# Learned estimates of DFT results (not calculations)

When non-crystalline 69.5Ta2O5–20.3PbO–5.1SrO–5.1WO3 (mol%) is calculated with ML-r²SCAN (remark: a learned potential made the glass), the total dielectric constant (electronic + ionic) is 19.4. We ran ML-r²SCAN with HSE06 band edges on lithium in an interstitial position (Li_i) in silica (P3_221) (in the growth limit that most favours this defect) (remark: further charges may be stable) and found that its defect formation energy E^f for a mid-gap Fermi level is -0.38 eV. When the (114) facet of Ni2Tb2Zn (Immm) is calculated with ML-r²SCAN, the E_vac − EF is 3.33 eV. When amorphous SiO2/HfO2 with an oxide layer of 50% P and 50% Zr is calculated with ML-r²SCAN (remark: a learned potential made the glass; this method failed a lab check; the HfO2 is largely crystalline), the ΔVth is -0.293 V. We ran ML-HSE on the (10-12) facet of Ga2NiSe4 (P-3m1) (from the bulk band edges) and found that its E_vac − E_VBM is 5.66 eV. We ran ML-r²SCAN on a Ti3Pt5 contact to H-terminated diamond(001) and found that its areal energy density of the interface is 2.13 J m⁻². We ran ML-r²SCAN on the (22-41) surface of Ba2CoGe3 (P-62m) and found that its surface formation energy is 0.61 J m⁻². When Hf3PtRh2Zn3 (P-62m) is calculated with ML-r²SCAN, the Drude plasma energy ħΩ_p is 3.64 eV.